{"compound": "B8 Mo1 Nb3", "space_group": "No. 191", "method": "ML-r²SCAN", "reflectance at 550 nm [%]": 68.0}
{"compound": "Cs1 Gd1 O8 W2", "space_group": "No. 164", "method": "ML-r²SCAN", "gap to the next-higher conduction band in the same spin channel [eV]": 0.05}
{"compound": "H1 P1 Rb1 S3", "space_group": "No. 8", "method": "ML-r²SCAN+rVV10", "E_coh per atom [eV/atom]": 3.34}
{"compound": "As2 Pd1", "space_group": "No. 14", "method": "ML-r²SCAN", "position of the strongest infrared absorption band [cm^-1]": 232}